{"formula": "monoclinic Cu3Nb2O12Zr2", "sg": "No. 12", "case": "(11-2) surface", "xc": "ML-r2SCAN+U", "ionization potential [eV]": 6.4}